Estimates, from a fitted model

# ML-estimated melting point T_m [K]; ML-estimated shear modulus [GPa]; ML-estimated heat of formation [eV per atom]; ML-estimated highest optical phonon frequency [cm⁻¹]; ML-estimated characteristic Debye temperature [K]
magnesium silicide MgSi2: 1116, 32.3, -0.03, 412, 462
ZrEu2: 1130, 13.5, -0.03, 130, 152
F2: 78.0, 3.52, -0.22, 1108, 157
Co2Cl2O: 1028, 17.5, -1.12, 615, 247
K-Sr compound K3Sr: 444, 1.49, 0.04, 129, 97.6
Li3YCuSn4: 1064, 30.8, -0.47, 334, 281
cubic potassium lanthanum chloride K3LaCl6 (Fm-3m, no. 225): 971, 7.9, -2.42, 252, 192
tetragonal sodium technetium sulfide NaTcS4 (I41/a, no. 88): 810, 10.5, -0.63, 479, 215
SrPO3: 1584, 33.1, -3.07, 1095, 402
yttrium silver selenide YAgSe2: 1394, 23.6, -1.39, 198, 215
AgPSe2: 775, 14.4, -0.14, 404, 179
hexagonal Al-Mn-Zr compound Al6Mn6Zr (P6/mmm, no. 191): 1612, 89, -0.34, 405, 545
Zn-Hg compound Zn11Hg: 673, 37.4, -0.04, 194, 292
Cl7HNa3Nd: 669, 9.9, -2.08, 695, 222
orthorhombic Ni-Cr compound Ni5Cr3 (Amm2, no. 38): 1542, 96, 0.00, 285, 489
BaH10C4Ga2: 517, 9.6, -0.21, 2835, 265
Eu2K2Sb3S8Ag: 1041, 16.2, -1.09, 320, 208
Ti-W compound TiW2: 2825, 101, -0.02, 348, 363
barium lanthanum cadmium oxide BaLa2CdO5: 2004, 49.1, -3.03, 591, 332
tellurium(IV) bromide (TeBr4): 451, 5.6, -0.39, 226, 113
thallium copper tantalum selenide TlCu2TaSe4: 1108, 13.4, -0.57, 269, 162
Ag2ZnC4N4: 524, 7.4, 0.30, 2108, 172
Be2Mg3Eu2B2O11: 1740, 73, -3.11, 1177, 558
bromine(I) fluoride (BrF): 250, 6.0, -0.58, 485, 144
hexagonal HfTeSe (P63/mmc, no. 194): 1681, 22.1, -1.20, 213, 180
tantalum(V) iodide (TaI5): 659, 7.1, -0.47, 214, 99.3
P12W: 1073, 40.2, -0.15, 539, 376
nickel gallium bromide NiGa2Br8: 527, 7.3, -0.91, 326, 140
P6Cl4O2: 448, 7.9, -0.74, 930, 205
rubidium lutetium scandium chloride Rb6LuScCl12: 993, 8.9, -2.38, 313, 179
TeMo3S7Cl8: 584, 9.0, -0.71, 579, 189
La-Bi-Ru compound La26Bi9Ru8: 1263, 20.2, -0.70, 177, 148